Machine-learning estimates, not calculations

When a film of PbFCl-type LaSF(001) on tetragonal Cu2ZnSiTe4(001) is calculated with estimated r2SCAN+rVV10, the ideal work of separation is 0.9 J/m².
When Re(0001) bonded to BaF2(111) is calculated with estimated r2SCAN+rVV10 (remark: this method failed a lab check: a work of adhesion's change between two substrates), the ideal work of separation is 0.67 J/m².
When a film of hexagonal Zr5Al3C(0001) on hexagonal HfB2(0001) is calculated with estimated r2SCAN+rVV10, the ideal work of separation is 5.44 J/m².
When a film of β-Mo2N(100) on hexagonal SrAs(10-10) is calculated with estimated r2SCAN+rVV10 (remark: this method failed a lab check: work of separation), the ideal work of separation is 2.14 J/m².
We ran estimated r2SCAN+rVV10 on Pt(001) on MoB(110) (α-MoB structure) (remark: this method has passed no lab check, and failed one on pairs that react) and found that its ideal work of separation is 4.54 J/m².
We ran estimated r2SCAN+rVV10 on Hf(0001) bonded to ZnAl2O4(001) (remark: this method failed a lab check: a work of adhesion's change between two substrates) and found that its ideal work of separation is 1.7 J/m².
When R-3m B13C2(0001) on Pm-3m YPd3(111) is calculated with estimated r2SCAN+rVV10, the ideal work of separation is 3.77 J/m².
We ran estimated r2SCAN+rVV10 on a film of cubic ScSb(100) on cubic FeNi3(100) and found that its ideal work of separation is 2.79 J/m².
When Pnma IrSi(011) on R-3m GaGeTe(0001) is calculated with estimated r2SCAN+rVV10 (remark: this method failed a lab check: work of separation), the ideal work of separation is 0.52 J/m².
We ran estimated r2SCAN+rVV10 on Fm-3m Ir(100) on Pm-3m ThTe(111) and found that its ideal work of separation is 4.25 J/m².
When a film of tetragonal TaP(001) on trigonal Sc2C(10-10) is calculated with estimated r2SCAN+rVV10, the ideal work of separation is 4.05 J/m².
When a film of hexagonal NbAu2(10-10) on tetragonal FeF2(101) is calculated with estimated r2SCAN+rVV10 (remark: this method failed a lab check: work of separation), the ideal work of separation is 2.37 J/m².
When I4/mmm SnF4(001) on Fm-3m LiI(110) is calculated with estimated r2SCAN+rVV10, the ideal work of separation is 0.32 J/m².
When a film of hexagonal AuSn(10-11) on cubic HoTe(100) is calculated with estimated r2SCAN+rVV10, the ideal work of separation is 1.46 J/m².
When a film of cubic Ta3Al2C(100) on MoSi2-type TaNi2(001) is calculated with estimated r2SCAN+rVV10, the ideal work of separation is 5.28 J/m².
We ran estimated r2SCAN+rVV10 on a film of hexagonal TaSi2(10-11) on bcc Mo(110) and found that its ideal work of separation is 4.33 J/m².
We ran estimated r2SCAN+rVV10 on a film of cubic TiN(100) on trigonal Ta2C(01-11) and found that its ideal work of separation is 2.78 J/m².
We ran estimated r2SCAN+rVV10 on a film of fcc Al(110) on CsCl-type PrHg(111) and found that its ideal work of separation is 2.09 J/m².
When C2/c Al2Ge2O7(100) on P-3m1 AgScSe2(10-12) is calculated with estimated r2SCAN+rVV10, the ideal work of separation is 0.69 J/m².
We ran estimated r2SCAN+rVV10 on Cu3Au(111) bonded to Ca-terminated CaTiO3(010) (remark: this method failed a lab check: a work of adhesion's change between two substrates) and found that its ideal work of separation is 0.97 J/m².
When a film of orthorhombic Pd3S(001) on cubic GaN(100) is calculated with estimated r2SCAN+rVV10 (remark: this method failed a lab check: work of separation), the ideal work of separation is 3.32 J/m².
We ran estimated r2SCAN+rVV10 on P6222 NbSi2(0001) on P63/mmc Ru(10-11) and found that its ideal work of separation is 5.46 J/m².
We ran estimated r2SCAN+rVV10 on a film of orthorhombic Si2N2O(110) on trigonal MgO2H2(0001) and found that its ideal work of separation is 1.9 J/m².
When Ru(0001) bonded to MgB2(10−11) is calculated with estimated r2SCAN+rVV10 (remark: this method has passed no lab check, and failed one on pairs that react), the ideal work of separation is 4.01 J/m².
We ran estimated r2SCAN+rVV10 on P63/mmc CuS(0001) on P6/mmm NbB2(0001) and found that its ideal work of separation is 4.1 J/m².
When I-42d AgGaSe2(101) on P42/mnm MgF2(110) is calculated with estimated r2SCAN+rVV10, the ideal work of separation is 0.46 J/m².
We ran estimated r2SCAN+rVV10 on C2/m Ta2Te3(20-1) on R-3c Ti2O3(0001) and found that its ideal work of separation is 1.12 J/m².
We ran estimated r2SCAN+rVV10 on a film of cubic Ge(100) on tetragonal Ca4Sb2O(001) and found that its ideal work of separation is 0.88 J/m².
We ran estimated r2SCAN+rVV10 on a film of orthorhombic Pt2Ge3(100) on trigonal TiTe2(0001) and found that its ideal work of separation is 1.06 J/m².
When Al3Sc(111) on Li2SiO3(100) (lithium metasilicate structure) is calculated with estimated r2SCAN+rVV10 (remark: this method failed a lab check: a work of adhesion's change between two substrates), the ideal work of separation is 0.67 J/m².
We ran estimated r2SCAN+rVV10 on a film of cubic KHgF3(100) on orthorhombic CaTiO3(100) and found that its ideal work of separation is 1.59 J/m².
We ran estimated r2SCAN+rVV10 on Pm-3m TiIr3(100) on P63mc ZnO(11-20) (remark: this method failed a lab check: work of separation) and found that its ideal work of separation is 3.16 J/m².